formula & symmetry & method & result \\
\hline
Sr₆SbS₄ & Cmcm & ML-r2SCAN+rVV10 & atomization energy per atom with SOC 4.5 eV/atom \\
CaGaF₅ & C2/c & ML-DFT (r2SCAN) & ⟨ω_ph⟩ 281 1/cm \\